Machine-learning estimates, not calculations

| crystal | functional | remark | work of separation [J/m^2] |
|---|---|---|---|
| Ni(001)/KCl(001) (rock salt structure) | estimated r²SCAN+rVV10 | this method failed a lab check: a work of adhesion's change between two substrates | 0.49 |
| 1T-PtTe2(0001) on top of body-centered cubic Mo(111) | estimated r²SCAN+rVV10 | - | 2.12 |
| tetragonal Ti5Se4(110) on top of orthorhombic Ni2Si(101) | estimated r²SCAN+rVV10 | - | 1.88 |
| P6422 TaSi2(10-11) on P42/mnm SnO2(100) | estimated r²SCAN+rVV10 | this method failed a lab check: work of separation | 2.43 |